# Learned estimates of DFT results for known or invented materials (not simulated directly)

ML-r2SCAN+rVV10 with HSE06 band edges run on orthorhombic BaTiO₃(010) contacted by bcc Mo(110) (remark: this method failed a lab check) finished: p-SBH = 3.39 eV
ML-r2SCAN+rVV10 with HSE06 band edges run on hexagonal BN(0001) contacted by cubic LaRh₂(100) (remark: this method failed a lab check) finished: p-SBH = 3.74 eV
ML-r2SCAN+rVV10 with HSE06 band edges run on Pnma NiGe(001) on Fm-3m Li2S(110) (remark: this method failed a lab check) finished: p-SBH = 2.68 eV
ML-r2SCAN+rVV10 with HSE06 band edges run on hexagonal AcBr₃(101̄0) contacted by β′-TaRu(101) (remark: this method failed a lab check) finished: p-SBH = 3.59 eV